Estimates for ideal, clean interfaces

Formula & Method & Remark & Work of separation [J/m^2] \\
\hline
Pbcn Mo2C(101) on I41/amd YVO4(100) & ML-predicted r2SCAN+rVV10 & this method failed a lab check: work of separation & 1.62 \\
HoTl(111) (Pm-3m)/TbHg(111) (Pm-3m) & ML-predicted r2SCAN+rVV10 & - & 2.96 \\
Zr$_{2}$Si(101) (I4/mcm)/BeO(10-10) (P6$_{3}$mc) & ML-predicted r2SCAN+rVV10 & this method failed a lab check: work of separation & 1.09 \\
Fm-3m ZrC(100) on Immm K2PtS2(001) & ML-predicted r2SCAN+rVV10 & this method failed a lab check: work of separation & 0.36 \\